Surrogate-model predictions for real and hypothetical materials (not first-principles results):

ML-r2SCAN with HSE06 band edges run on Sr₄Nb₂O₉ (strontium niobium oxide) (space group P6₃/m, no. 176), lanthanum on the strontium site (La_Sr), in the growth that favours it most (remark: further charges may be stable) finished: defect formation enthalpy with the Fermi energy at midgap = -1.25 eV
ML-r²SCAN run on La2Pd6Ge3 (space group P-62m) finished: shear modulus G = 35.0 GPa
ML-HSE run on CBTS (space group P3₁21, no. 152), antimony on the tin site (Sb_Sn) (remark: further charges may be stable) finished: transition level ε(+/0) measured from the VBM = 0.85 eV
ML-r2SCAN+rVV10 with HSE06 band edges run on TiSe₂–ML WSi₂N₄ interface (remark: this method failed a lab check) finished: n-type Schottky barrier height = 2.32 eV
ML-r2SCAN+rVV10 run on Mg₄MnTe₅ (magnesium manganese telluride) (space group I4̄, no. 82), at 300 K finished: lattice thermal conductivity κ_pure of isotopically pure material = 11.6 W/mK
ML-r2SCAN+rVV10 run on amorphous Si68Al32 oxynitride with 44% N (remark: a learned potential made the glass) finished: formation energy per atom = -2.11 eV per atom
ML-r²SCAN run on CaGa₂As₂ (calcium gallium arsenide) (space group P2/m, no. 10), temperature: 300 finished: average lattice thermal conductivity κL at 300 K without isotope scattering (Boltzmann transport equation, r2SCAN) = 5.1 W/mK
ML-r²SCAN run on Ni2FeGe (space group Fm-3m), neutral Ni vacancy, Ni-rich finished: E_f = 0.19 eV